A fitted model's guesses for possibly hypothetical materials (not simulated directly):

ML-r2SCAN gives YLaN2 [R-3m] a predicted band gap of 0.39 eV.